# Neural-network predictions for possibly hypothetical materials (not simulated directly)

ML-DD-r2SCANH with spin-orbit coupling run on Ti6Be2Hg2TeRu4Se19 in C2 finished: estimated VBM–CBM gap = 0.96 eV
ML-GW (G₀W₀@r2SCAN) run on Sr2SiO4 (distrontium silicate) in P2_1/c finished: estimated VBM–CBM gap = 7.55 eV
ML-hybrid DFT (HSE06) run on Na2MgGeSe4 in P-1 finished: estimated VBM–CBM gap = 2.66 eV
ML-hybrid DFT (HSE06) run on Li8Bi3BRh4O16 in I-4 finished: estimated VBM–CBM gap = 2.37 eV